| crystal | space group | system | theory | remark | defect formation energy at mid-gap [eV] |
|---|---|---|---|---|---|
| Te<sub>2</sub>O<sub>3</sub>F<sub>2</sub> | P-1, triclinic | Al<sub>Te</sub>, in the growth that favours it most | ML-r²SCAN+rVV10 with HSE06 band edges | further charges may be stable | 2.1 |